AlInN₂(010) [wurtzite (10-10)] with a V₃Sn(100) overlayer; ML-r2SCAN+rVV10 with HSE06 band edges (remark: this method failed a lab check); hole barrier: 2.11 eV